Estimated by a model fitted to DFT

When a Ba$_{3}$W$_{2}$O$_{9}$(01$\bar{1}$2)/TiNiSn(110) junction is calculated with estimated r²SCAN+rVV10, the work of interfacial separation is 1.23 J/m^2.
We ran estimated r²SCAN+rVV10 on an YH$_{2}$(111)/AgScO$_{2}$(01$\bar{1}$2) junction (remark: this method failed a lab check: work of separation) and found that its work of interfacial separation is 1.36 J/m^2.
When a NiGe(101)/FeCo(110) junction is calculated with estimated r²SCAN+rVV10, the work of interfacial separation is 3.68 J/m^2.
We ran estimated r²SCAN+rVV10 on Im-3m Li(100) on P42/mmc PtS(101) (remark: this method failed a lab check: work of separation) and found that its work of interfacial separation is 2.74 J/m^2.